(NO2)Hf2(SbO4)F6 in I41md by ML-r2SCAN meta-GGA => elastic shear modulus 22.1 GPa
Nb5MoB12 in R-3m by ML-r2SCAN meta-GGA => formation energy from the elements -0.69 eV atom⁻¹
P41212 SiO2(100) on Pnma SrZrO3(010) by ML-r²SCAN+rVV10 (remark: this method failed a lab check) => separation work 2.66 J m⁻²
K2ZnSnTe4 in I-42m, (110) surface by ML-r²SCAN+rVV10 => ionization potential 3.41 eV
(110) In3GaO6 surface in Cmc21 by ML-r2SCAN meta-GGA => ΔE_ads(CH3) at the r²SCAN level 0.71 eV
(210) Sr2AlRhO6 surface in Fm-3m by ML-DFT (PBEsol) => surface energy per unit area 1.46 J m⁻²
Pnma BaCO3(001) on a P63mc InN(10-10) substrate by ML-r²SCAN+rVV10 with HSE06 band edges => hole barrier from BaCO3 into InN -1.98 eV
film of a-Y2O3 on 3C-SiC by ML-r²SCAN with hybrid band edges (remark: a learned potential made the glass; this method failed a lab check) => ΔEc (Y2O3 minus 3C-SiC) 2.61 eV
I4/mmm Ba2ZrO4(001) with a P42/mnm IrO2(100) overlayer by ML-r²SCAN+rVV10 with HSE06 band edges (remark: this method failed a lab check) => Schottky barrier to the conduction band 3.03 eV
La5Y6SbTeSe10 in Imma by ML-r²SCAN+rVV10 => predicted band gap 0.00 eV
YbAl5AgPd15Pt18 in R3m by ML-r2SCAN meta-GGA => formation energy from the elements -0.46 eV atom⁻¹
film of a-Si0.9Al0.1O1.67N0.19 on 4H-SiC by ML-r²SCAN with hybrid band edges (remark: a learned potential made the glass; this method failed a lab check) => ΔEc (Si0.9Al0.1O1.67N0.19 minus 4H-SiC) 2.67 eV